BeAgS in Cmcm; ML-DFT (r2SCAN); electronic part of the relative permittivity (ε_el): 7.81
LiAsO2 (lithium metaarsenite) in Pmmn, (0 0 1) surface; ML-DFT (r2SCAN); ionisation energy: 5.73 eV
ordered Mg0.6Zn0.4O in C2/m, neutral O vacancy (VO), O-rich conditions; ML-DFT (r2SCAN); energy of formation: 5.41 eV
YZn/InGaP2 (001) metal-semiconductor junction; ML-DFT (r2SCAN); areal energy density of the interface: -1.65 J/m2
Pd2As on diamond(111); ML-r²SCAN with HSE06 band edges (remark: this method failed a lab check); electron injection barrier: 4.15 eV
MoO3 (molybdenum trioxide) in P212121, (0 1 1) surface; ML-DFT (r2SCAN); ionisation energy: 8.45 eV
zirconium (10-11) deposited on lead telluride (100), lattice match 2; ML-r²SCAN+rVV10 with HSE06 band edges (remark: this method failed a lab check); electron injection barrier: -0.07 eV
Si0.1875Ge0.8125/Si0.25Ge0.75 on Si0.5Ge0.5(110); ML-HSE06 + SOC (remark: this method failed a lab check); valence band discontinuity ΔE_v (positive if higher in Si0.1875Ge0.8125): 0.06 eV